Machine-learning estimates.

Task: estimate the ML-r²SCAN result for Y3Ni2Au intermetallic (Cmmm).
Answer: R(633 nm) 45.3 %

Task: estimate the ML-r2SCAN shifted to the HSE06 gap result for the molybdenum chromium silicide MoCr2Si6 (C222).
Answer: index of refraction along c at a wavelength of 589 nm 5.53

Q: What does ML-r²SCAN give for the zirconium ruthenium rhodium boride ZrRuRh2B (P4/mmm)?
A: The elastic anisotropy index Aᵁ is 0.38.

Task: estimate the ML-r²SCAN result for Ca2Mg2Ag9Au2 intermetallic (R-3m).
Answer: predicted band gap including spin-orbit coupling 0.00 eV